Estimated by a model fitted to DFT

wurtzite AlN (P63mc), 1NN complex of interstitial Cl with a vacancy on the Al sublattice
functional: ML-predicted HSE06
binding energy (positive if they attract) (v_Al(-1) + Cl_i(+1) → v_Al–Cl_i(0)): 3.82 eV

Hf0.5Zr0.5O2 in hafnia's polar orthorhombic form, with Hf and Zr in alternate (001) planes, Sb_Hf substitution paired with interstitial Li
functional: ML-HSE06
binding energy of the pair in charge state +2: -0.01 eV

silicon, Cl_i interstitial beside a Ga_Si substitution
functional: ML-HSE06
fixed-charge binding energy (q = 0): 0.76 eV

HfO2 (Pca21), Mn_Hf-Hf_i pair
functional: surrogate HSE06
pair binding energy at total charge -2: 1.86 eV